Values estimated by a neural network for known or invented materials (not simulated directly).

ML-r2SCAN+rVV10 run on VTe2Se2 (space group C2/c) finished: cohesive energy (E_coh) = 3.47 eV/atom
ML-r2SCAN meta-GGA run on Rh₃Au₅ intermetallic (space group P1̄, #2) finished: cohesive energy (E_coh) = 4.11 eV/atom
ML-r2SCAN+rVV10 run on ordered Si₀.₅Sn₀.₅V (space group P4/nmm, #129) finished: cohesive energy (E_coh) = 4.72 eV/atom
ML-r2SCAN meta-GGA run on ordered Mg₀.₅Zn₂.₅Al₄ (space group I4̄, #82) finished: cohesive energy (E_coh) = 2.60 eV/atom
ML-r2SCAN+rVV10 run on RbKTiSeS2 (space group C2/m) finished: cohesive energy (E_coh) = 4.16 eV/atom
ML-r2SCAN+rVV10 run on CaHf₂ZnTe₂S₁₂ (space group P3̄, #147) finished: cohesive energy (E_coh) = 4.23 eV/atom
ML-r2SCAN+rVV10 run on C₁₇H₁₅N₂O₃P (space group P1̄, #2) finished: cohesive energy (E_coh) = 5.15 eV/atom
ML-r2SCAN meta-GGA run on Hf₃Zn intermetallic (space group P4/mmm, #123) finished: cohesive energy (E_coh) = 5.24 eV/atom
ML-r2SCAN meta-GGA run on Y₂Mg₃Zr₆TiNi₁₂ (space group Pmc2₁, #26) finished: cohesive energy (E_coh) = 4.87 eV/atom
ML-r2SCAN meta-GGA run on RhTi₁₄Zn intermetallic (space group Amm2, #38) finished: cohesive energy (E_coh) = 4.59 eV/atom
ML-r2SCAN meta-GGA run on Ca3TiO5 (space group R-3m) finished: cohesive energy (E_coh) = 6.05 eV/atom
ML-r2SCAN meta-GGA run on Cu₃Ga₇ intermetallic (space group C2/m, #12) finished: cohesive energy (E_coh) = 3.15 eV/atom
ML-r2SCAN meta-GGA run on Ta₂Pd₃Se₈ (tantalum palladium selenide) (space group Pbam, #55) finished: cohesive energy (E_coh) = 4.41 eV/atom
ML-r2SCAN meta-GGA run on Hf₄As₅ (hafnium arsenide) (space group R3̄m, #166) finished: cohesive energy (E_coh) = 5.44 eV/atom
ML-r2SCAN meta-GGA run on AgPbO(AsO₄) (space group C2/c, #15) finished: cohesive energy (E_coh) = 3.85 eV/atom
ML-r2SCAN meta-GGA run on PdAuIn₂ intermetallic (space group Fm3̄m, #225) finished: cohesive energy (E_coh) = 3.44 eV/atom